1. Rb3PuNb2O8 [P-3m1]: ML-r2SCAN valence-band hole effective mass 36 m₀